Machine-learning estimates, not calculations

Task: estimate the estimated r2SCAN+rVV10 result for ferroelectric orthorhombic HfO2 (110) covered by hexagonal Pt2B (0001) (remark: this method failed a lab check: work of separation).
Answer: work per unit area to separate the interface into two free surfaces 1.59 J m⁻²

Task: estimate the estimated r2SCAN+rVV10 result for tetragonal TiSb2 (110) covered by rock-salt NdS (100).
Answer: work per unit area to separate the interface into two free surfaces 1.27 J m⁻²

Task: estimate the estimated r2SCAN+rVV10 result for rhombohedral Bi (0001) covered by CrB-type TaB (010).
Answer: work per unit area to separate the interface into two free surfaces 2.11 J m⁻²

Task: estimate the estimated r2SCAN+rVV10 result for tetragonal AgAlS2 (110) covered by fcc Cu (100) (remark: this method failed a lab check: work of separation).
Answer: work per unit area to separate the interface into two free surfaces 1.31 J m⁻²